Crystal	Symmetry	Case	Method	Remark	Result
a-SiO$_{2}$-La$_{2}$O$_{3}$-MgO (molar ratio 75.9:14.9:9.2)	-	-	an ML model of a learned potential	-	density ρ 3.5 g/cm3
hexagonal MoN(11$\bar{2}$0)/tetragonal CuGaS$_{2}$(110) junction	-	-	ML-r2SCAN+rVV10	this method failed a lab check	interface separation energy 1.7 J/m^2
BaIrCl$_{6}$	C2/c, no. 15	-	ML-r2SCAN+rVV10	-	predicted band gap 0.1 eV
Zn2BeO3	Imm2	K on Zn's site, in the growth that favours it most	ML-r2SCAN with HSE06 band edges	further charges may be stable	energy of defect formation with the Fermi level at the gap centre 3.0 eV